Learned estimates of DFT results (not simulated directly).

We ran ML-r²SCAN on Ta5B6 on AlAs(001) and found that its specific interfacial energy is 1.9 J/m^2.
We ran ML-HSE06 + SOC on Si$_{1-x}$Sn$_{x}$ (x = 0.0625)/Ge (substrate: Si$_{0.5}$Ge$_{0.5}$(001)) (remark: this method failed a lab check) and found that its valence band step from Ge to Si$_{0.9375}$Sn$_{0.0625}$ is -0.7 eV.
When B3AsO6 [R3] is calculated with ML-r²SCAN, the shear modulus is 18 GPa.
When YZn$_{4}$ [P4/mbm, tetragonal] is calculated with ML-r²SCAN, the intrinsic resistivity at 300 K is 22 μΩ cm.